# Machine-learning estimates for materials that may not exist (not calculations)

Compound & Space group & Case & Functional & Remark & Result \\
\hline
CdGaPS & R3m & Cu on Cd's site, in the growth that favours it most & ML-r²SCAN with HSE06 band edges & further charges may be stable & formation energy with the Fermi level at midgap 0.33 eV \\
Bi$_{14}$W$_{5}$S$_{36}$ & C2 & point defect Na$_{i}$ & an ML model of the study of a defect (r²SCAN, against HSE06's band edges, with one trapped carrier's self-interaction removed) & further charges may be stable & energy of formation of the defect with the Fermi energy at the gap centre, in the growth limit that favours it 0.04 eV \\
ordered Mg$_{0.125}$Cd$_{0.875}$O & P3m1 & point defect N$_{O}$, growth conditions giving the lowest defect formation energy & ML-r²SCAN with HSE06 band edges & further charges may be stable & formation energy with the Fermi level at midgap 3.20 eV \\
TiSe3O8 & C222 & Cl on O's site & an ML model of the study of a defect (r²SCAN+rVV10, against HSE06's band edges) & further charges may be stable & energy of formation of the defect with the Fermi energy at the gap centre, in the growth limit that favours it 1.36 eV \\
Ra5Bi3F & I4/mcm & interstitial S, in the growth that favours it most & ML-r²SCAN+rVV10 with HSE06 band edges & further charges may be stable & formation energy with the Fermi level at midgap 0.95 eV \\
Ba2ZrS4 & P21/m & Cu on Zr's site, in the growth that favours it most & ML-r²SCAN+rVV10 with HSE06 band edges & further charges may be stable & formation energy with the Fermi level at midgap 1.39 eV \\
Li$_{3}$TaO$_{4}$ & C2/c & point defect Ir$_{Li}$, growth conditions giving the lowest defect formation energy & ML-r²SCAN with HSE06 band edges & further charges may be stable & formation energy with the Fermi level at midgap 1.52 eV \\
Mg$_{3}$B$_{2}$N$_{4}$ & P2$_{1}$/m & point defect La$_{B}$, growth conditions giving the lowest defect formation energy & ML-r²SCAN with HSE06 band edges & further charges may be stable & formation energy with the Fermi level at midgap 3.05 eV \\
Hf$_{4}$AuBr$_{7}$O$_{6}$ & P2$_{1}$ & point defect Hf$_{i}$, growth conditions giving the lowest defect formation energy & ML-r²SCAN+rVV10 with HSE06 band edges & further charges may be stable & formation energy with the Fermi level at midgap 3.55 eV \\
MgCd$_{2}$BeTe$_{4}$ & I$\bar{4}$ & point defect v$_{Te}$, growth conditions giving the lowest defect formation energy & ML-r²SCAN with HSE06 band edges & further charges may be stable & formation energy with the Fermi level at midgap 1.98 eV \\
ScGa3N4 & Cm & Mg on Ga's site, in the growth that favours it most & ML-r²SCAN with HSE06 band edges & further charges may be stable & formation energy with the Fermi level at midgap 0.65 eV \\
BaMg$_{3}$(CO$_{3}$)$_{4}$ & R32 & point defect Nd$_{Ba}$, growth conditions giving the lowest defect formation energy & ML-r²SCAN with HSE06 band edges & further charges may be stable & formation energy with the Fermi level at midgap 0.38 eV \\
CuMg2GaSe4 & I-42m & N on Se's site, in the growth that favours it most & ML-r²SCAN with HSE06 band edges & further charges may be stable & formation energy with the Fermi level at midgap 2.17 eV \\
CaMg4Ge4As3P7 & P23 & S on P's site, in the growth that favours it most & ML-r²SCAN with HSE06 band edges & further charges may be stable & formation energy with the Fermi level at midgap 1.38 eV \\
Cd$_{2}$ZnS$_{3}$ & Imm2 & point defect Ce$_{Cd}$ & an ML model of the study of a defect (r²SCAN, against HSE06's band edges, with one trapped carrier's self-interaction removed) & further charges may be stable & energy of formation of the defect with the Fermi energy at the gap centre, in the growth limit that favours it 0.90 eV \\
Ca$_{5}$Al$_{2}$As$_{6}$ & Pbam & point defect v$_{Ca}$, growth conditions giving the lowest defect formation energy & ML-r²SCAN with HSE06 band edges & further charges may be stable & formation energy with the Fermi level at midgap 1.11 eV \\
Lu$_{2}$WO$_{6}$ & P2/c & point defect F$_{O}$, growth conditions giving the lowest defect formation energy & ML-r²SCAN with HSE06 band edges & further charges may be stable & formation energy with the Fermi level at midgap -0.76 eV \\
CaGeO$_{3}$ & P$\bar{1}$ & substitutional vanadium impurity at the Ge site, growth conditions giving the lowest defect formation energy & ML-r²SCAN with HSE06 band edges & further charges may be stable & formation energy with the Fermi level at midgap -0.09 eV \\
Ra$_{3}$BeSb$_{2}$O$_{9}$ & P6$_{3}$/mmc & point defect Na$_{Be}$, growth conditions giving the lowest defect formation energy & ML-r²SCAN with HSE06 band edges & further charges may be stable & formation energy with the Fermi level at midgap 0.43 eV \\
Ba$_{2}$GeO$_{4}$ & P2$_{1}$/c & point defect B$_{O}$, growth conditions giving the lowest defect formation energy & ML-r²SCAN with HSE06 band edges & further charges may be stable & formation energy with the Fermi level at midgap 3.47 eV \\
SrGa$_{2}$Ge$_{2}$O$_{8}$ & P2$_{1}$/c & point defect Li$_{Sr}$, growth conditions giving the lowest defect formation energy & ML-r²SCAN with HSE06 band edges & further charges may be stable & formation energy with the Fermi level at midgap 2.12 eV \\
ordered Ga$_{0.5}$Al$_{0.5}$N & P3m1 & point defect H$_{i}$, growth conditions giving the lowest defect formation energy & ML-r²SCAN with HSE06 band edges & further charges may be stable & formation energy with the Fermi level at midgap 2.20 eV \\
La3CuSiSe7 & P63 & Sn on Si's site, in the growth that favours it most & ML-r²SCAN+rVV10 with HSE06 band edges & further charges may be stable & formation energy with the Fermi level at midgap 0.15 eV \\
TiSn7O16 & Immm & Al on Sn's site & an ML model of the study of a defect (r²SCAN, against HSE06's band edges) & further charges may be stable & energy of formation of the defect with the Fermi energy at the gap centre, in the growth limit that favours it 1.06 eV \\